A fitted model's guesses (not simulated directly)

ML-DFT-HSE06 predicts that CoCa₂S₃ in Pnma has an estimated band gap of 2.62 eV.
ML-DFT-HSE06 gives Al₂B₂₄Te in Pnn2 an estimated band gap of 1.06 eV.
ML-evGW0 gives CaLiAs in P4/nmm an estimated band gap of 2.22 eV.
ML-DFT-HSE06 predicts that Ir₃Co in Pmm2 has an estimated band gap of 0.00 eV.
ML-DFT-HSE06 predicts that CuAsTe in P2₁ has an estimated band gap of 0.17 eV.
ML-DFT-HSE06 gives MgBiSrSbO₆ in P2₁ an estimated band gap of 4.45 eV.
ML-DFT-HSE06 predicts that MnNiCuTe₃ in P2₁/m has an estimated band gap of 0.00 eV.
ML-QSGW gives PbSiC₂ in I4̄2d an estimated band gap of 2.15 eV.